Surrogate-model predictions

With ML-predicted r2SCAN+rVV10, we obtain for a film of orthorhombic barium zinc fluoride (110) on rhombohedral RbTbSe2(0001) a work of separation of 0.54 J m-2.

Calculations on a film of cubic MgPd(110) on tetragonal tin(110) with ML-predicted r2SCAN+rVV10 yield a work of separation of 1.82 J m-2.

Calculations on a film of hexagonal magnesium(0001) on rhombohedral Sr3P2O8(0001) with ML-predicted r2SCAN+rVV10 (remark: this method failed a lab check: work of separation) yield a work of separation of 0.38 J m-2.

With ML-predicted r2SCAN+rVV10, we obtain for a film of cubic silver bromide (100) on cubic indium phosphide (100) a work of separation of 1.06 J m-2.

Calculations on a film of trigonal SrMg2Bi2(10-11) on tetragonal manganese(II) fluoride (101) with ML-predicted r2SCAN+rVV10 yield a work of separation of 0.8 J m-2.

Calculations on a film of cubic LaPt2(111) on cubic strontium titanate (100) with ML-predicted r2SCAN+rVV10 (remark: this method failed a lab check: work of separation) yield a work of separation of 1.94 J m-2.

Calculations on a film of CsCl-type TiRe(110) on cubic Laves phase NdMg2(111) with ML-predicted r2SCAN+rVV10 yield a work of separation of 2.99 J m-2.

With ML-predicted r2SCAN+rVV10, we obtain for a film of body-centered cubic lithium(110) on L12 ScRh3(100) a work of separation of 3.18 J m-2.

With ML-predicted r2SCAN+rVV10, we obtain for molybdenum(110) deposited on Sn-terminated strontium stannate (010) (orthorhombic perovskite structure) (remark: this method failed a lab check: a work of adhesion's change between two substrates) a work of separation of 3.01 J m-2.

With ML-predicted r2SCAN+rVV10, we obtain for a film of cubic LaPt2(110) on cubic Cu3Au(100) a work of separation of 2.92 J m-2.

Calculations on a film of hexagonal chromium aluminum carbide (10-10) on tetragonal cadmium germanium arsenide (110) with ML-predicted r2SCAN+rVV10 (remark: this method failed a lab check: work of separation) yield a work of separation of 1.28 J m-2.

With ML-predicted r2SCAN+rVV10, we obtain for R-3c LaCuO3(10-14) on C2/m Nb2Se(100) a work of separation of 3.21 J m-2.

Calculations on a film of cubic vanadium dihydride (111) on α-Co2Si(100) with ML-predicted r2SCAN+rVV10 yield a work of separation of 3.51 J m-2.

Calculations on a film of cubic HfRu(111) on cubic germanium(111) with ML-predicted r2SCAN+rVV10 (remark: this method failed a lab check: work of separation) yield a work of separation of 3.34 J m-2.

Calculations on a film of orthorhombic CaAg(010) on cubic scandium monoselenide (100) with ML-predicted r2SCAN+rVV10 yield a work of separation of 0.88 J m-2.

Calculations on a film of orthorhombic Nb3B4(001) on trigonal lithium hexafluorozirconate (10-11) with ML-predicted r2SCAN+rVV10 (remark: this method failed a lab check: work of separation) yield a work of separation of 0.47 J m-2.